largely disordered TiBa/amorphous ZrO2 stack, interfacial oxygen 2 nm⁻²; ML-r²SCAN (remark: a learned potential made the glass; this method failed a lab check); EWF 3.44 eV
crystalline CuMo on amorphous Al2O3; ML-r²SCAN (remark: a learned potential made the glass; this method failed a lab check); EWF 4.19 eV
TmMg/amorphous ZrO2 stack; ML-r²SCAN (remark: a learned potential made the glass; this method failed a lab check); EWF 3.56 eV
W3Ti on amorphous HfSiO4; ML-r²SCAN (remark: a learned potential made the glass; this method failed a lab check); EWF 4.09 eV
crystalline Zr3WN4/amorphous ZrO2 stack, interfacial oxygen 2 nm⁻²; ML-r²SCAN (remark: a learned potential made the glass; this method failed a lab check); EWF 3.63 eV
largely disordered PtSc/amorphous HfO2 stack; ML-r²SCAN (remark: a learned potential made the glass; this method failed a lab check); EWF 3.58 eV
Ta3Zr/amorphous HfO2 stack; ML-r²SCAN (remark: a learned potential made the glass; this method failed a lab check); EWF 3.60 eV
largely disordered Hf3La/amorphous HfSiO4 stack, interfacial oxygen 4.5 nm⁻²; ML-r²SCAN (remark: a learned potential made the glass; this method failed a lab check); EWF 3.64 eV